Estimated by a model fitted to DFT

La2O2Te(103)/HfS3(001) interface by ML-r²SCAN+rVV10 → interfacial work of separation 0.47 J/m^2
Pmn21 Ag3PSe4(010) on R-3m TlErS2(0001) by ML-r²SCAN+rVV10 → interfacial work of separation 0.31 J/m^2
MgB2(10-11)/MgWO4(010) interface by ML-r²SCAN+rVV10 (remark: this method failed a lab check: work of separation) → interfacial work of separation 0.78 J/m^2
NbGa3(001)/SrRuO3(100) interface by ML-r²SCAN+rVV10 → interfacial work of separation 2.49 J/m^2
Ce(111) on V-ended VB2(0001) (aluminium diboride structure) by ML-r²SCAN+rVV10 (remark: this method has passed no lab check, and failed one on pairs that react) → interfacial work of separation 3.35 J/m^2
KTbS2(10-11)/Bi2Se3(0001) interface by ML-r²SCAN+rVV10 → interfacial work of separation 0.21 J/m^2
TaN(11-20) (P-6m2)/NbO(100) interface by ML-r²SCAN+rVV10 → interfacial work of separation 3.71 J/m^2
Hf3AlN(001)/Zr(10-10) interface by ML-r²SCAN+rVV10 → interfacial work of separation 3.7 J/m^2